Neural-network predictions for possibly hypothetical materials (not first-principles results):

| compound | theory | remark | result |
|---|---|---|---|
| TaO1.82N0.45/MoS2 monolayer | ML-r2SCAN with hybrid band edges | a learned potential made the glass; this method failed a lab check | band offset CBM(Ta1O1.82N0.45) − CBM(MoS2) 0.82 eV |
| Ga0.6Sr0.4O1.3/SiGe | ML-r2SCAN with hybrid band edges | a learned potential made the glass; this method failed a lab check | band offset CBM(Ga0.6Sr0.4O1.3) − CBM(SiGe) 0.79 eV |
| amorphous Ti0.9Ba0.1O1.9 on 4H-SiC | ML-r2SCAN with hybrid band edges | a learned potential made the glass; this method failed a lab check | band offset CBM(Ti0.9Ba0.1O1.9) − CBM(4H-SiC) -0.35 eV |
| Tm0.7B0.3O0.6N0.6/InAs | ML-r2SCAN with hybrid band edges | a learned potential made the glass; this method failed a lab check; 4f levels left out | band offset CBM(Tm0.7B0.3O0.6N0.6) − CBM(InAs) 2.84 eV |
| Al0.8Er0.2O1.09N0.27/GaN | ML-r2SCAN with hybrid band edges | a learned potential made the glass; this method failed a lab check; 4f levels left out | band offset CBM(Al0.8Er0.2O1.09N0.27) − CBM(GaN) 1.91 eV |
| amorphous Nd0.7Ga0.3O1.5 on 4H-SiC | ML-r2SCAN with hybrid band edges | a learned potential made the glass; this method failed a lab check; 4f levels left out | band offset CBM(Nd0.7Ga0.3O1.5) − CBM(4H-SiC) -0.07 eV |
| amorphous Sc0.6Al0.4O1.09N0.27 on 4H-SiC | ML-r2SCAN with hybrid band edges | a learned potential made the glass; this method failed a lab check | band offset CBM(Sc0.6Al0.4O1.09N0.27) − CBM(4H-SiC) 0.62 eV |
| Ta0.8Ba0.2O2.2/InAlAs2 | ML-r2SCAN with hybrid band edges | a learned potential made the glass; this method failed a lab check | band offset CBM(Ta0.8Ba0.2O2.2) − CBM(InAlAs2) 1.19 eV |
| Al0.8Ba0.2O1.4/MoSe2 monolayer | ML-r2SCAN with hybrid band edges | a learned potential made the glass; this method failed a lab check | band offset CBM(Al0.8Ba0.2O1.4) − CBM(MoSe2) 2.55 eV |
| amorphous SmDyO3 on GaN | ML-r2SCAN with hybrid band edges | a learned potential made the glass; this method failed a lab check; 4f levels left out | band offset CBM(SmDyO3) − CBM(GaN) 1.24 eV |
| Nb0.6Al0.4O2.1/4H-SiC | ML-r2SCAN with hybrid band edges | a learned potential made the glass; this method failed a lab check | band offset CBM(Nb0.6Al0.4O2.1) − CBM(4H-SiC) -0.02 eV |
| amorphous Nb0.8Si0.2O2.4 on monolayer MoS2 | ML-r2SCAN with hybrid band edges | a learned potential made the glass; this method failed a lab check | band offset CBM(Nb0.8Si0.2O2.4) − CBM(MoS2) 0.46 eV |